Estimated by a model fitted to DFT

Calculations on Hf5Te4(110)/HoMg(100) with ML-estimated r2SCAN+rVV10 yield a work of separation W_sep of 1.69 J/m2.

With ML-estimated r2SCAN+rVV10, we obtain for YNiBi(110)/BaHCl(001) a work of separation W_sep of 0.47 J/m2.

Calculations on HoMg(100)/HoS(100) with ML-estimated r2SCAN+rVV10 yield a work of separation W_sep of 1.71 J/m2.

With ML-estimated r2SCAN+rVV10, we obtain for P63/mmc Cr2AlC(0001) on R-3m NaTlO2(10-14) (remark: this method failed a lab check: work of separation) a work of separation W_sep of 3.84 J/m2.

With ML-estimated r2SCAN+rVV10, we obtain for AuSn(10-10)/Cu2ZnSnS4(100) (remark: this method failed a lab check: work of separation) a work of separation W_sep of 0.95 J/m2.

Calculations on HfN(100)/Ba2PbO4(001) with ML-estimated r2SCAN+rVV10 (remark: this method failed a lab check: work of separation) yield a work of separation W_sep of 3.19 J/m2.

With ML-estimated r2SCAN+rVV10, we obtain for YFeO3(100)/cubic GaN(110) a work of separation W_sep of 2.15 J/m2.

Calculations on Pm-3m ScPt(110) on Fd-3m YRh2(110) with ML-estimated r2SCAN+rVV10 yield a work of separation W_sep of 3.2 J/m2.

Calculations on W2C(010)/CaI2(0001) with ML-estimated r2SCAN+rVV10 (remark: this method failed a lab check: work of separation) yield a work of separation W_sep of 0.48 J/m2.

Calculations on V2B3(010)/cubic ZnS(110) with ML-estimated r2SCAN+rVV10 (remark: this method failed a lab check: work of separation) yield a work of separation W_sep of 1.96 J/m2.

Calculations on Ta2AlC(0001)/Cu2O(111) with ML-estimated r2SCAN+rVV10 (remark: this method failed a lab check: work of separation) yield a work of separation W_sep of 3.73 J/m2.

With ML-estimated r2SCAN+rVV10, we obtain for I41/a BaWO4(112) on I41/a SrMoO4(112) a work of separation W_sep of 1.3 J/m2.

Calculations on InTe(100)/Ag2F(01-11) with ML-estimated r2SCAN+rVV10 yield a work of separation W_sep of 0.9 J/m2.

With ML-estimated r2SCAN+rVV10, we obtain for Sn(110)/RbLaS2(10-14) (remark: this method failed a lab check: work of separation) a work of separation W_sep of 0.46 J/m2.

Calculations on Cu(110)/1T'-MoTe2(001) with ML-estimated r2SCAN+rVV10 yield a work of separation W_sep of 1.26 J/m2.

With ML-estimated r2SCAN+rVV10, we obtain for TmAu(110)/Zr2InN(0001) a work of separation W_sep of 2.95 J/m2.

With ML-estimated r2SCAN+rVV10, we obtain for IrGe(001)/tetragonal BaTiO3(100) (remark: this method failed a lab check: work of separation) a work of separation W_sep of 1.22 J/m2.

With ML-estimated r2SCAN+rVV10, we obtain for Ti2GaN(0001)/LaPd3(110) a work of separation W_sep of 4.19 J/m2.

Calculations on CuZn(110) bonded to Pd-terminated PdCoO2(0001) (delafossite structure) with ML-estimated r2SCAN+rVV10 (remark: this method has passed no lab check, and failed one on pairs that react) yield a work of separation W_sep of 4.26 J/m2.

With ML-estimated r2SCAN+rVV10, we obtain for LuRh2(111)/SnO(001) (remark: this method failed a lab check: work of separation) a work of separation W_sep of 1.94 J/m2.

Calculations on InN(11-20)/GaSb(110) with ML-estimated r2SCAN+rVV10 yield a work of separation W_sep of 1.36 J/m2.

Calculations on Fm-3m NaBr(100) on R-3c AlF3(11-20) with ML-estimated r2SCAN+rVV10 yield a work of separation W_sep of 0.45 J/m2.

With ML-estimated r2SCAN+rVV10, we obtain for cubic C(111)/tetragonal ZrO2(001) a work of separation W_sep of 2.82 J/m2.

With ML-estimated r2SCAN+rVV10, we obtain for Mg(0001)/TaN(11-20) [P-62m] a work of separation W_sep of 2.4 J/m2.